ML estimates (not simulated directly).

With ML-r²SCAN, we obtain for Sr4Sc18Bi3Sb2S9 (C2/m) an interband contribution to ε2 at 5 eV of 6.62. Calculations on Sr2Ni4As3P (P-4m2) with ML-r²SCAN yield an interband contribution to ε2 at 5 eV of 8.08. With ML-r²SCAN, we obtain for Sr2Ni3AuBi4 (P-4m2) an interband contribution to ε2 at 5 eV of 7.85. Calculations on Mg4Co3Ni3Rh4 (P-3m1) with ML-r²SCAN yield an interband contribution to ε2 at 5 eV of 5.43.